Learned estimates of DFT results for possibly hypothetical materials (not calculations).

formula; method; remark; effective metal work function [eV]
zirconia covered by crystalline Hf3V; ML-r2SCAN; "a learned potential made the glass; this method failed a lab check"; 3.59
hafnium oxide covered by In3Ta, with 7 interfacial O atoms per nm²; ML-r2SCAN; "a learned potential made the glass; this method failed a lab check"; 4.49